Surrogate-model predictions

When PdGe(101) on La$_{2}$SiO$_{5}$(010) is calculated with ML-r2SCAN+rVV10 (remark: this method failed a lab check: work of separation), the work of separation W$_{sep}$ is 0.96 J/m^2.

We ran ML-r2SCAN+rVV10 on AlTaO$_{4}$(010) on SiC(110) [F-43m] and found that its work of separation W$_{sep}$ is 1.79 J/m^2.

We ran ML-r2SCAN+rVV10 on Fd-3m LaNi2(110) on R-3m Ca2PI(10-14) (remark: this method failed a lab check: work of separation) and found that its work of separation W$_{sep}$ is 1 J/m^2.

We ran ML-r2SCAN+rVV10 on TiAl(001) on DyCl$_{3}$(021) (remark: this method failed a lab check: work of separation) and found that its work of separation W$_{sep}$ is 1.38 J/m^2.

When Ta$_{5}$B$_{6}$(010) on SrCaGe(100) is calculated with ML-r2SCAN+rVV10 (remark: this method failed a lab check: work of separation), the work of separation W$_{sep}$ is 1.4 J/m^2.

When hexagonal C(0001) on ZrW$_{2}$(111) is calculated with ML-r2SCAN+rVV10, the work of separation W$_{sep}$ is 1.52 J/m^2.

When corundum-structured In$_{2}$O$_{3}$(01−12) with a TiN(001) overlayer is calculated with ML-r2SCAN+rVV10 (remark: this method failed a lab check: a work of adhesion's change between two substrates), the work of separation W$_{sep}$ is 2.18 J/m^2.

We ran ML-r2SCAN+rVV10 on triclinic HfZrO$_{4}$(001) [baddeleyite (001)] on Sc$_{4}$C$_{3}$(100) and found that its work of separation W$_{sep}$ is 2.33 J/m^2.